Task: estimate the ML-r2SCAN+rVV10 with HSE06 band edges result for Fm-3m LiF(100) on Fm-3m RbBr(110).
Answer: hole barrier from the film into the substrate -3.01 eV

Task: estimate the ML-r2SCAN+rVV10 with HSE06 band edges result for I$\bar{4}$2d CuAlTe$_2$(110) covered by P4$_2$/mnm NiF$_2$(100).
Answer: hole barrier from the film into the substrate -3.52 eV

Task: estimate the ML-r2SCAN+rVV10 with HSE06 band edges result for I41/amd SrCu2O2(100) on P42/mnm TiO2(110).
Answer: hole barrier from the film into the substrate 2.03 eV

Task: estimate the ML-r2SCAN+rVV10 with HSE06 band edges result for P6$_3$/m Si$_3$N$_4$(10$\bar{1}$0) covered by I4/mmm Cs$_2$HgO$_2$(001), coincidence cell 2.
Answer: hole barrier from the film into the substrate 0.16 eV

Task: estimate the ML-r2SCAN+rVV10 with HSE06 band edges result for R$\bar{3}$ ZnSnF$_6$(11$\bar{2}$0) covered by P6$_3$mc BeO(10$\bar{1}$0).
Answer: hole barrier from the film into the substrate 2.29 eV

Task: estimate the ML-r2SCAN+rVV10 with HSE06 band edges result for R$\bar{3}$m NaInSe$_2$(01$\bar{1}$2) covered by Fm$\bar{3}$m AgBr(110).
Answer: hole barrier from the film into the substrate 0.50 eV

Task: estimate the ML-r2SCAN+rVV10 with HSE06 band edges result for Fm$\bar{3}$m SrSe(100) covered by Pa$\bar{3}$ RuSe$_2$(100).
Answer: hole barrier from the film into the substrate 0.21 eV

Q: What does ML-r2SCAN+rVV10 with HSE06 band edges give for I$\bar{4}$2d CuGaS$_2$(110) covered by Fm$\bar{3}$m CsF(110)?
A: The hole barrier from the film into the substrate is -2.83 eV.

Task: estimate the ML-r2SCAN+rVV10 with HSE06 band edges result for P6$_3$/mmc SrCuAs(0001) covered by P6$_3$/mmc MoSe$_2$(0001), coincidence cell 2.
Answer: hole barrier from the film into the substrate -1.20 eV

Task: estimate the ML-r2SCAN+rVV10 with HSE06 band edges result for R$\bar{3}$m LaCuO$_2$(01$\bar{1}$2) covered by P4mm BaTiO$_3$(110).
Answer: hole barrier from the film into the substrate -1.48 eV

Q: What does ML-r2SCAN+rVV10 with HSE06 band edges give for F$\bar{4}$3m BAs(110) covered by Fm$\bar{3}$m SnF$_3$(111)?
A: The hole barrier from the film into the substrate is -2.27 eV.

Q: What does ML-r2SCAN+rVV10 with HSE06 band edges give for Fm$\bar{3}$m SnTe(110) covered by P6$_3$mc PbI$_2$(0001) [4H polytype], coincidence cell 2?
A: The hole barrier from the film into the substrate is -2.33 eV.

Q: What does ML-r2SCAN+rVV10 with HSE06 band edges give for Fm$\bar{3}$m CdF$_2$(110) covered by F$\bar{4}$3m ZnSe(110)?
A: The hole barrier from the film into the substrate is 4.15 eV.

Q: What does ML-r2SCAN+rVV10 with HSE06 band edges give for Cmc2$_1$ Ag$_5$SbS$_4$(110) covered by P$\bar{3}$m1 Ag$_2$BaS$_2$(10$\bar{1}$1)?
A: The hole barrier from the film into the substrate is 0.26 eV.

Task: estimate the ML-r2SCAN+rVV10 with HSE06 band edges result for Fddd Ag$_2$SO$_4$(001) covered by C2/m Al$_2$O$_3$(100).
Answer: hole barrier from the film into the substrate -0.59 eV

Q: What does ML-r2SCAN+rVV10 with HSE06 band edges give for Fm-3m Cs2PtCl6(110) on P3221 SiO2(10-11), fit 2?
A: The hole barrier from the film into the substrate is 2.24 eV.

Task: estimate the ML-r2SCAN+rVV10 with HSE06 band edges result for I4/mmm Ca$_4$Sb$_2$O(001) covered by I4$_1$/amd Mg$_2$NF(001).
Answer: hole barrier from the film into the substrate -1.71 eV

Q: What does ML-r2SCAN+rVV10 with HSE06 band edges give for P6$_3$/mmc SrIn$_2$P$_2$(0001) covered by C2/m CuNbO$_3$(110)?
A: The hole barrier from the film into the substrate is -1.49 eV.

Q: What does ML-r2SCAN+rVV10 with HSE06 band edges give for Fm-3m LiI(100) on P63mc CdSe(0001)B, fit 2?
A: The hole barrier from the film into the substrate is -0.55 eV.

Q: What does ML-r2SCAN+rVV10 with HSE06 band edges give for Fd$\bar{3}$m Si(111) covered by Fm$\bar{3}$m BaTe(100), coincidence cell 2?
A: The hole barrier from the film into the substrate is -1.18 eV.

Q: What does ML-r2SCAN+rVV10 with HSE06 band edges give for F$\bar{4}$3m SiGe(110) covered by P$\bar{3}$m1 SnSe$_2$(0001)?
A: The hole barrier from the film into the substrate is -0.60 eV.

Task: estimate the ML-r2SCAN+rVV10 with HSE06 band edges result for F$\bar{4}$3m GaAs(100) covered by Fd$\bar{3}$m C(100), coincidence cell 2.
Answer: hole barrier from the film into the substrate -0.51 eV

Q: What does ML-r2SCAN+rVV10 with HSE06 band edges give for Ibam Ba$_2$ZnSb$_2$(010) covered by C2/m SrBi$_2$O$_4$(100)?
A: The hole barrier from the film into the substrate is -2.78 eV.

Task: estimate the ML-r2SCAN+rVV10 with HSE06 band edges result for F-43m BeS(110) on P63/mmc WS2(0001).
Answer: hole barrier from the film into the substrate -1.71 eV